Surrogate-model predictions

When a nearest-neighbor pair of a Li_i interstitial and an extra, interstitial Fe atom in rutile GeO2 is calculated with surrogate HSE06, the binding energy of the neutral pair is 0.37 eV. When a complex of As on the Si site and Na in place of one Si atom in alpha-quartz SiO2 (space group P3221) is calculated with ML-predicted HSE06 (remark: shallow levels aren't counted), the depth of the 0/-1 level below the CBM is 5.18 eV. We ran ML-HSE06 on tantalum in place of one aluminum atom paired with interstitial beryllium in α-Al2O3 (space group R-3c) (remark: shallow levels aren't counted) and found that its E_C − ε(-2/-3) is 0.02 eV. When one N atom in an interstitial position immediately neighbouring one Ag atom in place of a host C atom in 4H-SiC is calculated with estimated HSE06 (remark: shallow levels aren't counted), the ε(+2/+1) above the valence band maximum is 0.44 eV. When Cl occupying one O site immediately neighbouring one Hf atom in place of a host Ce atom in ceria (CeO2) (space group Fm-3m) is calculated with ML-HSE06, the complex binding energy with E_F at mid-gap is 0.56 eV. When H at an interstitial site adjacent to vanadium at an interstitial site in antiferrodistortive SrTiO$_{3}$ is calculated with surrogate HSE06, the E$_{bind}$ (positive if bound) for $\mathrm{H_{i}}^{•}$ + $\mathrm{vanadium_{i}}^{×}$ → ($\mathrm{H_{i}}$–$\mathrm{vanadium_{i}}$)$^{•}$ is 0.1 eV. We ran estimated HSE06 on a complex of an Ag_Ga substitution and Ti on the Ga site in wurtzite GaN (space group P63mc) and found that its association energy for Ag_Ga(0) + Ti_Ga(+1) → Ag_Ga–Ti_Ga(+1) is 0.29 eV. When the Sr_Zr substitutional defect and one Cr atom in an interstitial position on neighbouring sites in m-ZrO2 is calculated with estimated HSE06, the fixed-charge binding energy for Sr_Zr(-2) + Cr_i(+2) → Sr_Zr–Cr_i(0) is 1.25 eV. We ran ML-HSE06 on a single O vacancy in the first coordination shell of Be on the Sn sublattice in rutile SnO2 (remark: shallow levels aren't counted) and found that its transition level above valence band (+2/+1) is 0.41 eV. We ran surrogate HSE06 on C on the N site paired with a F atom at an interstitial site in cubic BN (remark: shallow levels aren't counted) and found that its +1/0 level, VBM-referenced is 0.38 eV. When N migration by the vacancy mechanism in HfO2 (space group Pca21) (polar orthorhombic, on O's site, paired with a vacancy of O, charge -1) is calculated with ML-estimated r2SCAN, the migration energy is 2.83 eV. We ran ML-estimated HSE06 on the Ge_Cd-O_Te pair in zinc-blende CdTe (remark: shallow levels aren't counted) and found that its thermodynamic charge transition level (+2/0) from the valence band is 0.7 eV. When Fe on Zr's site next to Sr on Hf's site in Hf0.5Zr0.5O2 in hafnia's polar orthorhombic form, with Hf and Zr in alternate (001) planes is calculated with ML-predicted HSE06, the binding energy when E_F lies at the conduction band's bottom is -0.71 eV. When a complex of C substituting for P and a Mn_Ga substitution in zinc-blende GaP is calculated with ML-predicted HSE06, the binding energy (positive if they attract) (C_P(-1) + Mn_Ga(0) → C_P–Mn_Ga(-1)) is 0.18 eV. We ran surrogate HSE06 on Fe on Ga's site next to interstitial Ni in β-Ga2O3 and found that its binding energy (positive if they attract) (Fe_Ga(0) + Ni_i(+1) → Fe_Ga–Ni_i(+1)) is 0.3 eV. When Be substituting Zn and migrating via a Zn vacancy [-2] in ZnSe (zinc-blende) is calculated with ML-r2SCAN, the long-range migration barrier is 1.48 eV.